Machine-learning estimates, not calculations

Crystal; Theory; Remark; Result
cubic rubidium auride oxide (100) with a hexagonal hafnium(0001) overlayer; estimated r2SCAN+rVV10; this method failed a lab check: work of separation; work of separation (WoS) 1.15 J m-2
trigonal discandium carbide (0001) with a cubic BaMoO3(100) overlayer; estimated r2SCAN+rVV10; -; work of separation (WoS) 3.02 J m-2
cubic protactinium nitride (100) with a cubic neodymium antimonide (100) overlayer; estimated r2SCAN+rVV10; -; work of separation (WoS) 1.26 J m-2
trigonal SrMg2Sb2(10-11) with a hexagonal pentatitanium trisilicide (10-11) overlayer; estimated r2SCAN+rVV10; this method failed a lab check: work of separation; work of separation (WoS) 1.6 J m-2
cubic calcium selenide (100) with a cubic ruthenium aluminide (100) overlayer; estimated r2SCAN+rVV10; this method failed a lab check: work of separation; work of separation (WoS) 1.97 J m-2
trigonal praseodymium oxysulfide (0001) with a cubic Co2MnSn(100) overlayer; estimated r2SCAN+rVV10; this method failed a lab check: work of separation; work of separation (WoS) 1.86 J m-2
Fm-3m NiSi2(111) on P63/mmc Hf3Al3C5(0001); estimated r2SCAN+rVV10; -; work of separation (WoS) 2.7 J m-2
P4/mmm FePd(101) on P63/m PrBr3(11-20); estimated r2SCAN+rVV10; this method failed a lab check: work of separation; work of separation (WoS) 0.53 J m-2
cubic TiRu(111) with a cubic neodymium antimonide (100) overlayer; estimated r2SCAN+rVV10; -; work of separation (WoS) 2.61 J m-2
monoclinic neodymium diselenide (100) with a silicon carbide (100) [F-43m] overlayer; estimated r2SCAN+rVV10; -; work of separation (WoS) 2.42 J m-2
cubic titanium carbide (100) with a tetragonal Ta4N5(001) overlayer; estimated r2SCAN+rVV10; -; work of separation (WoS) 2.58 J m-2
cubic aluminum antimonide (110) with a tetragonal Ga2AsP(100) [zincblende (110)] overlayer; estimated r2SCAN+rVV10; -; work of separation (WoS) 0.86 J m-2
film of titanium aluminide (101) on YB-terminated yttrium diboride (11−21); estimated r2SCAN+rVV10; this method has passed no lab check, and failed one on pairs that react; interfacial cleavage energy 3.25 J m-2
cubic ZrMo2(111) with a monoclinic niobium ditelluride (20-1) overlayer; estimated r2SCAN+rVV10; -; work of separation (WoS) 2.21 J m-2
orthorhombic RuAl2(111) with a tetragonal TaRu(101) overlayer; estimated r2SCAN+rVV10; this method failed a lab check: work of separation; work of separation (WoS) 3.44 J m-2
tetragonal strontium hydride chloride (001) with a cubic LaPd3(100) overlayer; estimated r2SCAN+rVV10; this method failed a lab check: work of separation; work of separation (WoS) 0.76 J m-2